Compound	Space group	Theory	Electronic permittivity
rubidium peroxide	No. 189	ML-HSE06	2.43